- amorphous Zn53W19Ge18Si10 oxide: ML-r2SCAN with HSE06's shift (remark: a learned potential made the glass; this method failed a lab check) predicted Tauc-plot optical bandgap 4.16 eV
- a-As₀.₅₁Se₀.₃₅Te₀.₁₄: ML-r2SCAN with HSE06's shift (remark: a learned potential made the glass; this method failed a lab check) predicted Tauc-plot optical bandgap 1.12 eV
- a-Ge₀.₄₈Te₀.₃₆S₀.₁₆: ML-r2SCAN with HSE06's shift (remark: a learned potential made the glass; this method failed a lab check) predicted Tauc-plot optical bandgap 0.46 eV
- amorphous tellurium silicon lanthanum tantalum oxynitride (Te₀.₆₃Si₀.₁₇La₀.₁₂Ta₀.₀₈O₁.₅₄N₀.₂₉₃): ML-r2SCAN with HSE06's shift (remark: a learned potential made the glass; this method failed a lab check) predicted Tauc-plot optical bandgap 3.40 eV
- a-Ge₀.₅₄Se₀.₂₅S₀.₂₁: ML-r2SCAN with HSE06's shift (remark: a learned potential made the glass; this method failed a lab check) predicted Tauc-plot optical bandgap 0.73 eV
- a-Te₀.₄₅Se₀.₃₄Ge₀.₁₃P₀.₀₈: ML-r2SCAN with HSE06's shift (remark: a learned potential made the glass; this method failed a lab check) predicted Tauc-plot optical bandgap 0.88 eV
- a-Se₀.₇₉Ta₀.₁₂Ge₀.₀₉: ML-r2SCAN with HSE06's shift (remark: a learned potential made the glass; this method failed a lab check) predicted Tauc-plot optical bandgap 1.56 eV
- a-Ge₀.₆₁W₀.₃₉Ox: ML-r2SCAN with HSE06's shift (remark: a learned potential made the glass; this method failed a lab check) predicted Tauc-plot optical bandgap 4.39 eV